non-crystalline Se77Al23 | ML-r2SCAN with HSE06's shift (remark: a learned potential made the glass; this method failed a lab check) | predicted band gap energy by the Tauc method 1.6 eV
non-crystalline Nb2O5-WO3-Ta2O5 (molar ratio 33.6:43.8:22.7) | ML-r2SCAN+rVV10 (remark: a learned potential made the glass) | Young modulus 55 GPa
Hg in Ru at 550 K | ML-r2SCAN meta-GGA | segregation free energy at grain boundaries (ΔF_seg) -0.9 eV
Zr3Mg2N5 in Immm, (013)-oriented surface | ML-DFT (PBEsol) | surface energy per unit area 1.5 J m-2